crystal; symmetry; method; maximum ω_LO(Γ) [cm⁻¹]
Li3AlMo2O6(VO4)2; P-1; ML-r2SCAN; 1074
Ca3NF3; Pm-3m; ML-r2SCAN; 524
SrPtF6; P-1; ML-r2SCAN; 656
GeTa2O6; R3m; ML-r2SCAN; 976
MgSnTe2; P6_3mc; ML-r2SCAN+rVV10; 277
Rb3Dy2Br9; R-3c; ML-r2SCAN+rVV10; 216
K2S3; Cmc2_1; ML-r2SCAN+rVV10; 478
YAlSe3; Pm; ML-r2SCAN+rVV10; 429
MgCdHgI6; P-1; ML-r2SCAN; 248
defect chalcopyrite HgAl2Te4; -; ML-r2SCAN; 335
FeNbVO6; Cm; ML-r2SCAN+U; 899
La5Sc4N9; Pbcm; ML-r2SCAN; 697
AgNiVO4; P4_122; ML-r2SCAN; 804
As3FeGaS7; P6_3; ML-r2SCAN; 399
CdAs2O6; P-31m; ML-r2SCAN; 769
Cs2TeO4; Pnma; ML-r2SCAN; 819
TlPrP2; R-3m; ML-r2SCAN+rVV10; 300
AgZnNiF6; C2/c; ML-r2SCAN+U; 497
ordered Ba0.5Sr0.5Cu6O4; P3_121; ML-r2SCAN+U; 672
PAs2O7; P2_1; ML-r2SCAN+U; 1176
CuGaAlO4; P4_122; ML-r2SCAN; 758
La2PdO4; P6_3cm; ML-r2SCAN; 597
Ba2Sr2Po3Te3; P-1; ML-r2SCAN+rVV10; 151
LiMn4Br9; I41/a; ML-r2SCAN+U+rVV10; 301